Values estimated by a neural network.

At the ML-GGA-PBEsol level, BaPtSb [P2$_1$3] shows a modulus of rigidity (G) of 18.3 GPa.